Machine-learning estimates for real and hypothetical materials

ML-r2SCAN with HSE06 band edges run on cadmium aluminum oxide Cd₄Al₆O₁₃ (#45), point defect V(Al) (remark: further charges may be stable) finished: (0/−) level relative to the valence band maximum = 1.58 eV
ML-HSE06 run on TeSeO4 (Cc), C on O's site (remark: further charges may be stable) finished: (0/−) level relative to the valence band maximum = 2.27 eV
ML-HSE06 run on FrCsS (Pnma), S vacancy (remark: further charges may be stable) finished: (0/−) level relative to the valence band maximum = 3.25 eV
ML-HSE06 run on SiS₂ (#122), point defect As(Si) (remark: further charges may be stable) finished: (0/−) level relative to the valence band maximum = 2.24 eV
ML-HSE06 run on C₁₀H₁₂BrNO₃S (#4), point defect F(O) (remark: further charges may be stable) finished: (0/−) level relative to the valence band maximum = 3.43 eV
ML-HSE06 run on calcium lanthanum oxide Ca₂La₂O₅ (#139), point defect Li(Ca) (remark: further charges may be stable) finished: (0/−) level relative to the valence band maximum = 0.52 eV
ML-HSE06 run on Mg₂GaSbN₄ (#31), point defect C(N) (remark: further charges may be stable) finished: (0/−) level relative to the valence band maximum = 1.79 eV
ML-r2SCAN with HSE06 band edges run on palmierite (K₂Pb(SO₄)₂), point defect Bi(Pb) (remark: further charges may be stable) finished: (0/−) level relative to the valence band maximum = 4.67 eV
ML-r2SCAN+rVV10 with HSE06 band edges run on AgC₂N₃ (#63), point defect V(Ag) (remark: further charges may be stable) finished: (0/−) level relative to the valence band maximum = 1.19 eV
ML-HSE06 run on copper aluminum sulfide CuAlS₂ (#122), point defect Sᵢ (remark: further charges may be stable) finished: (0/−) level relative to the valence band maximum = 1.90 eV
ML-r2SCAN+rVV10 with HSE06 band edges run on GeTe (#160), point defect Ga(Ge) (remark: further charges may be stable) finished: (0/−) level relative to the valence band maximum = 0.05 eV
ML-DD-RSH-CAM run on wurtzite-stannite Cu₂HgSiSe₄, point defect I(Se) (remark: further charges may be stable) finished: (0/−) level relative to the valence band maximum = 1.57 eV